According to ML-r²SCAN+rVV10, the (010) surface of Cs5Zn4Ir12Si8B4 in Cmmm has an E_vac − E_F of 1.65 eV. According to ML-HSE06, Ge(BF4)2 in C2/m has a predicted bandgap energy of 6.99 eV. At the ML-r2SCAN level, the (-221) surface of Y4AuTa11O36 in P-1 shows a surface energy of 1.11 J/m2. According to ML-r2SCAN, the (111) surface of Na3LiBe4Ag2F14 in C2/m (from the bulk band edges) has an ionization energy of 6.17 eV.